ML estimates for known or invented materials.

Calculations on Hf5CuBi3(10-10) (P63/mcm) with ML-r2SCAN yield a surface energy σ of 1.0 J/m^2.